Surrogate-model predictions

monoclinic HfO2 in #14, pair made of tin incorporated on the hafnium sublattice and chromium in an interstitial position by estimated HSE -> binding energy (positive if they attract) (between neutral defects) 0.34 eV
wurtzite ZnO in #186, pair made of indium incorporated on the zinc sublattice and the zinc self-interstitial by ML-predicted HSE -> binding energy (positive if they attract) (between neutral defects) -0.5 eV
c-Si, pair made of a substitutional nitrogen impurity and sodium in an interstitial position by ML-HSE -> binding energy (positive if they attract) (Fermi level at mid-gap) 0.8 eV
4H-SiC, pair made of magnesium incorporated on the silicon sublattice and oxygen incorporated on the silicon sublattice by estimated HSE -> binding energy (positive if they attract) (Fermi level at the conduction band's bottom) 0.6 eV
α-Al2O3, pair made of titanium incorporated on the aluminum sublattice and copper in an interstitial position by estimated HSE -> binding energy (positive if they attract) (Ti_Al(+1) + Cu_i(+2) → Ti_Al–Cu_i(+3)) -0.78 eV
alpha-quartz SiO2 in P3221, B on Si's site next to Na on Si's site by ML-HSE -> binding energy (positive if they attract) (between neutral defects) 2.49 eV
rutile SnO2 in #136, pair made of gallium incorporated on the tin sublattice and silicon incorporated on the tin sublattice by estimated HSE -> binding energy (positive if they attract) (Fermi level at the conduction band's bottom) 0.12 eV
wurtzite AlN, pair made of carbon incorporated on the aluminum sublattice and hydrogen in an interstitial position by ML-HSE -> binding energy (positive if they attract) (C_Al(+1) + H_i(-1) → C_Al–H_i(0)) 2.92 eV
zinc-blende CdTe in #216, pair made of carbon incorporated on the tellurium sublattice and iodine incorporated on the tellurium sublattice by estimated HSE -> binding energy (positive if they attract) (between neutral defects) 1.25 eV
α-quartz GeO2, pair made of silicon incorporated on the germanium sublattice and sodium in an interstitial position by ML-estimated HSE -> binding energy (positive if they attract) (Si_Ge(0) + Na_i(-1) → Si_Ge–Na_i(-1)) 0.37 eV
rhombohedral perovskite AlLaO3, pair made of boron incorporated on the lanthanum sublattice and gallium incorporated on the oxygen sublattice by surrogate HSE -> binding energy (positive if they attract) (Fermi level at the conduction band's bottom) 1.58 eV
cubic Y2O3 in #206, pair made of titanium incorporated on the yttrium sublattice and the yttrium vacancy by ML-predicted HSE -> binding energy (positive if they attract) (Ti_Y(+1) + v_Y(-3) → Ti_Y–v_Y(-2)) 1.27 eV
α-GaN, pair made of tin incorporated on the gallium sublattice and strontium incorporated on the gallium sublattice by surrogate HSE -> binding energy (positive if they attract) (Sn_Ga(+1) + Sr_Ga(-1) → Sn_Ga–Sr_Ga(0)) 0.4 eV
hafnon (HfSiO4), pair made of germanium incorporated on the hafnium sublattice and nickel in an interstitial position by estimated HSE -> binding energy (positive if they attract) (Ge_Hf(0) + Ni_i(+3) → Ge_Hf–Ni_i(+3)) 0.69 eV
bixbyite In2O3 in Ia-3, Na on In's site next to interstitial Cl by ML-estimated HSE -> binding energy (positive if they attract) (between neutral defects) 3.04 eV
zinc-blende ZnS, pair made of the zinc vacancy and iron in an interstitial position by estimated HSE -> binding energy (positive if they attract) (between neutral defects) 3.81 eV
B3 AlAs, pair made of iron incorporated on the aluminum sublattice and hydrogen in an interstitial position by ML-predicted HSE -> binding energy (positive if they attract) (between neutral defects) 1.59 eV
molybdenite (MoS2) in #194, pair made of copper in an interstitial position and fluorine in an interstitial position by ML-HSE -> binding energy (positive if they attract) (Cu_i(+1) + F_i(-1) → Cu_i–F_i(0)) 0.61 eV
diamond-cubic Ge, pair made of nitrogen in an interstitial position and nitrogen in an interstitial position by estimated HSE -> binding energy (positive if they attract) (N_i(0) + N_i(0) → N_i–N_i(0)) 2.8 eV
antiferrodistortive TiSrO3, pair made of gallium incorporated on the titanium sublattice and vanadium in an interstitial position by ML-estimated HSE -> binding energy (positive if they attract) (Ga_Ti(-1) + vanadium_i(+3) → Ga_Ti–vanadium_i(+2)) 0.46 eV
zinc-blende SiGe in F-43m, Sn on Ge's site next to a vacancy of Si, an ordered alloy by surrogate HSE -> binding energy (positive if they attract) (Sn_Ge(0) + v_Si(0) → Sn_Ge–v_Si(0)) 0.78 eV
zinc-blende ZnSe in #216, pair made of bromine incorporated on the selenium sublattice and rhenium incorporated on the zinc sublattice by ML-estimated HSE -> binding energy (positive if they attract) (Br_Se(+1) + Re_Zn(+1) → Br_Se–Re_Zn(+2)) -0.28 eV
beta-Ga2O3, pair made of manganese incorporated on the gallium sublattice and manganese in an interstitial position by ML-estimated HSE -> binding energy (positive if they attract) (Mn_Ga(+1) + Mn_i(+2) → Mn_Ga–Mn_i(+3)) 0.06 eV
monoclinic ZrO2 in #14, pair made of aluminum incorporated on the zirconium sublattice and barium incorporated on the zirconium sublattice by estimated HSE -> binding energy (positive if they attract) (Al_Zr(-1) + Ba_Zr(0) → Al_Zr–Ba_Zr(-1)) 1.89 eV